Task: estimate the ML-r2SCAN+rVV10 result for monoclinic Li₃Al₃In₂Si₃Te₁₄ (space group Pc).
Answer: shear modulus 12.4 GPa

Q: What does ML-r²SCAN give for orthorhombic In₆AuZn₅ (space group Immm)?
A: The shear modulus is 12.0 GPa.

Q: What does ML-r²SCAN give for tetragonal BaSrAg₂O₄ (space group P4/mmm)?
A: The shear modulus is 49 GPa.

Task: estimate the ML-r2SCAN+rVV10 result for tetragonal Y₄CsBi₂Te (space group I4̄m2).
Answer: shear modulus 25.1 GPa

Task: estimate the ML-r2SCAN+rVV10 result for orthorhombic HgGeSb₂ (space group Cmmm).
Answer: shear modulus 19.6 GPa

Q: What does ML-r2SCAN+rVV10 give for tetragonal Sc₂Si (space group I4/mcm)?
A: The shear modulus is 57 GPa.

Q: What does ML-PBEsol give for trigonal KNaLa₄Si₂Te₃ (space group P3m1)?
A: The shear modulus is 20.7 GPa.

Task: estimate the ML-r2SCAN+U+rVV10 result for monoclinic TcPO₅ (space group C2).
Answer: shear modulus 46.1 GPa

Task: estimate the ML-r²SCAN result for tetragonal Ba₂AuGa₄Al₃ (space group P4̄m2).
Answer: shear modulus 32.4 GPa

Task: estimate the ML-r2SCAN+rVV10 result for BiInO3 (space group R-3m).
Answer: shear modulus 33.0 GPa

Q: What does ML-r²SCAN give for tetragonal LaAl₄₇Si₁₆ (space group I4/mmm)?
A: The shear modulus is 25.3 GPa.

Q: What does ML-r2SCAN+rVV10 give for rhombohedral Zr₂SSe (space group R3̄m)?
A: The shear modulus is 47.9 GPa.